Estimates, from a fitted model

# ML-estimated Young's modulus [GPa]; ML-estimated volume per atom V₀ [Å³]; ML-estimated shear modulus [GPa]; ML-estimated bulk modulus B [gigapascals]
LaCo4Sb12: 150 22.6 60 90
C5HfMoNbTiV: 460 10.81 190 270
NiRu2Pb: 150 14.82 57 190
ordered In0.5Al0.5Se: 46 25.5 19 32
CTi0.91V0.09: 460 10.37 190 250
Fe1.02Mo0.87Ni0.11P0.8Ge0.2: 290 12.66 110 220
Ba0.92Ni4Bi9.26Sn2.74: 66 25.6 24 62
PtBr2: 23 27.1 9 19
O3IrC3Pt3 (P63/m, hexagonal): 73 14.88 28 90
Ta1.8Mn1.2: 250 15.38 100 210
BiHo2NbSe7 (Cmcm): 62 25.1 24 50
Cu3Pb4: 55 21.5 19 59
Ni2CrZnSb2: 130 16.82 50 110
Au3C: 80 15.65 29 130
Zr2Ge: 210 19.82 80 130
Co9Ge: 210 11.40 78 180